Co2Al (Pnma, No. 62); ML-r²SCAN; volume: 11.4 Å³/atom
AgCu24V3Cr4Se32 (I-42m, No. 121); ML-r²SCAN; Young's modulus: 53 GPa